Estimates for ideal, clean interfaces

ML-r2SCAN+rVV10 run on cubic RaF2(111) with a hexagonal Sc5Ge3(10-10) overlayer (remark: this method failed a lab check: work of separation) finished: interfacial work of separation = 1.29 J/m2
ML-r2SCAN+rVV10 run on TiO2(101) [I4_1/amd] with an orthorhombic W2C(010) overlayer (remark: this method failed a lab check: work of separation) finished: interfacial work of separation = 2.39 J/m2
ML-r2SCAN+rVV10 run on hexagonal ZnO(10-10) with a hexagonal YCuO2(11-20) overlayer finished: interfacial work of separation = 1.55 J/m2
ML-r2SCAN+rVV10 run on rhombohedral RbLaO2(0001) with a tetragonal SnO(001) overlayer finished: interfacial work of separation = 0.2 J/m2
ML-r2SCAN+rVV10 run on hexagonal YB2(10-10) with a cubic TaIr3(100) overlayer finished: interfacial work of separation = 6.28 J/m2
ML-r2SCAN+rVV10 run on P63/mmc Re(10-11) on R-3c CaCO3(10-14) (remark: this method failed a lab check: work of separation) finished: interfacial work of separation = 0.95 J/m2
ML-r2SCAN+rVV10 run on tetragonal InGaSb2(001) [zincblende (100)] with a cubic Ir(100) overlayer (remark: this method failed a lab check: work of separation) finished: interfacial work of separation = 3.5 J/m2
ML-r2SCAN+rVV10 run on tetragonal CaWO4(001) with a cubic Bi4Ge3O12(100) overlayer finished: interfacial work of separation = 1.03 J/m2